Surrogate-model predictions

Within surrogate DFT-HSE06, the Mn–C complex (Mn_Si–C_Si) in zircon-type HfSiO₄ is found to have a binding energy for (C_Si-Mn_Si)³⁺ formed from C_Si⁺ + Mn_Si²⁺ (isolated defects minus complex) of 0.03 eV.
The Sn–Si complex (Sn_Y–Si_Y) in bixbyite Y₂O₃ was studied in ML-predicted DFT-HSE06 (remark: shallow levels aren't counted), where its charge-state transition level (3−/4−) under the CBM equals 0.04 eV.
The Cu–C complex (Cuᵢ–C_O) in ferroelectric orthorhombic HfO₂ was studied in ML-estimated DFT-HSE06 (remark: shallow levels aren't counted), where its charge-state transition level (3+/+) referenced to the VBM equals 2.73 eV.
Within estimated DFT-HSE06, I migration by the interstitial mechanism in ZnTe (space group F-43m) (zinc-blende, charge +3) is found to have a migration barrier of 1.22 eV.
Within ML-predicted DFT-HSE06, the S–Re complex (S_O–Re_Si) in alpha-quartz SiO₂ (space group #154) is found to have a binding energy for (Re_Si-S_O)²⁺ formed from Re_Si²⁺ + S_O⁰ (isolated defects minus complex) of 0.9 eV.
Within ML-predicted DFT-HSE06, the Ni–vacancy complex (Niᵢ–V_Si) in Si is found to have a binding energy for (V_Si-Niᵢ)²⁻ formed from V_Si²⁻ + Niᵢ⁰ (isolated defects minus complex) of 1.5 eV.
Within estimated DFT-HSE06, the F–Be complex (Fᵢ–Be_Cd) in CdTe is found to have a binding energy for (Be_Cd-Fᵢ)⁺ formed from Be_Cd⁰ + Fᵢ⁺ (isolated defects minus complex) of 0.24 eV.
Within surrogate DFT-HSE06, the Si–P complex (Si_Al–P_O) in theta-Al₂O₃ (space group #12) (remark: shallow levels aren't counted) is found to have a charge-state transition level (4+/2+) under the CBM of 5.79 eV.
Within estimated DFT-r2SCAN, Taᵢ diffusion in garnet Y₃Al₅O₁₂ (charge state +5) is found to have a migration barrier of 1.79 eV.
The Ti–S complex (Ti_Zr–S_O) in HfZrO₄ (space group #7) (ordered alloy structure) was studied in ML-predicted DFT-HSE06, where its binding energy for (S_O-Ti_Zr)⁻ formed from S_O⁰ + Ti_Zr⁻ (isolated defects minus complex) equals 0.55 eV.
The H–Cd complex (Hᵢ–Cd_Ga) in CuAu-I ordered InGaAs₂ (ordered alloy structure) was studied in ML-estimated DFT-HSE06, where its binding energy for E_F at the CBM (isolated defects minus complex) equals 0.61 eV.
The Mn–Mg complex (Mn_B–Mg_B) in hexagonal BN was studied in ML-estimated DFT-HSE06 (remark: shallow levels aren't counted), where its charge-state transition level (2+/+) referenced to the VBM equals 0.39 eV.
Within ML-predicted DFT-HSE06, the vacancy–As complex (V_As–As_Ga) in GaAs (remark: shallow levels aren't counted) is found to have a charge-state transition level (+/0) referenced to the VBM of 0.9 eV.
The Zn–Be complex (Zn_Cu–Be_Cu) in Cu₂O (space group #224) was studied in ML-DFT-HSE06, where its binding energy for (Be_Cu-Zn_Cu)⁺ formed from Be_Cu⁰ + Zn_Cu⁺ (isolated defects minus complex) equals 0.28 eV.
Within ML-DFT-r2SCAN, vacancy-assisted diffusion of substitutional N on Nb sites in Nb is found to have a migration barrier of 1.19 eV.
The Cu–Be complex (Cuᵢ–Beᵢ) in 2H-MoS₂ was studied in ML-predicted DFT-HSE06 (remark: shallow levels aren't counted), where its charge-state transition level (+/0) referenced to the VBM equals 1.23 eV.
Within ML-estimated DFT-HSE06, Si on Al's site next to interstitial Ni in wurtzite AlN (space group P63mc) (remark: shallow levels aren't counted) is found to have a charge-state transition level (0/−) referenced to the VBM of 5.2 eV.
Within estimated DFT-HSE06, the C–Ga complex (Cᵢ–Ga_C) in diamond (C) is found to have a binding energy for (Ga_C-Cᵢ)⁻ formed from Ga_C⁻ + Cᵢ⁰ (isolated defects minus complex) of 1.52 eV.
The Li–B complex (Liᵢ–B_Ca) in α-CaF₂ was studied in estimated DFT-HSE06, where its binding energy for (B_Ca-Liᵢ)⁻ formed from B_Ca⁻ + Liᵢ⁰ (isolated defects minus complex) equals 2.34 eV.
Within ML-estimated DFT-r2SCAN, vacancy-assisted diffusion of substitutional Nb on C sites in 4H-SiC (charge state +2) is found to have a migration barrier of 5.42 eV.
Sᵢ diffusion in GaP (charge state +2) was studied in estimated DFT-HSE06, where its migration barrier equals 1.46 eV.
The Ta–Cu complex (Ta_Sn–Cu_Sn) in rutile SnO₂ was studied in surrogate DFT-HSE06 (remark: shallow levels aren't counted), where its charge-state transition level (+/0) referenced to the VBM equals 0.48 eV.
Within ML-DFT-HSE06, the Hf–C complex (Hf_Si–C_Si) in Si₂N₂O (space group #36) is found to have a binding energy for (C_Si-Hf_Si)⁺ formed from C_Si⁺ + Hf_Si⁰ (isolated defects minus complex) of 0.81 eV.
Within ML-estimated DFT-HSE06, the N–Ni complex (Nᵢ–Ni_Ga) in GaN (remark: shallow levels aren't counted) is found to have a charge-state transition level (+/0) referenced to the VBM of 0.97 eV.